Surrogate-model predictions

{"compound": "zinc-blende ZnSe", "system": "N on Se's site next to Nb on Zn's site", "method": "estimated HSE06", "neutral-state association energy [eV]": 2.76}
{"compound": "monoclinic HfO2", "space_group": "P21/c", "system": "nearest-neighbor pair of P in place of one O atom and a Ba atom occupying a Hf site", "method": "estimated HSE06", "remark": "shallow levels aren't counted", "transition level for +3/+1 relative to the VBM [eV]": 2.58}
{"compound": "wurtzite AlN", "system": "arsenic in place of one nitrogen atom next to a hydrogen interstitial", "method": "surrogate HSE06", "association energy for As_N(+2) + H_i(+1) → As_N–H_i(+3) [eV]": -0.54}
{"compound": "fluorite CeO2", "system": "nearest-neighbor pair of a C_i interstitial and a F atom occupying an O site", "method": "ML-predicted HSE06", "remark": "shallow levels aren't counted", "ε(+1/-1) above the valence band maximum [eV]": 2.83}
{"compound": "monoclinic ZrO2", "system": "substitutional W on the Zr site as a nearest neighbour of the Cr interstitial", "method": "estimated HSE06", "reaction energy gain for W_Zr(-1) + Cr_i(0) → W_Zr–Cr_i(-1) [eV]": 0.92}
{"compound": "C", "system": "interstitial Bi atom, q = 0, diamond-cubic", "method": "ML-estimated r2SCAN", "long-range migration barrier [eV]": 4.02}
{"compound": "diamond-cubic Ge", "space_group": "Fd-3m", "system": "complex of substitutional S on the Ge site and the P_Ge substitutional defect at nearest-neighbour separation", "method": "ML-estimated HSE06", "remark": "shallow levels aren't counted", "+1/-1 thermodynamic level (from VBM) [eV]": 0.74}
{"compound": "rutile TiO2", "system": "Cl interstitial paired with a Ni_i interstitial", "method": "ML-HSE06", "E_B (neutral) [eV]": 0.32}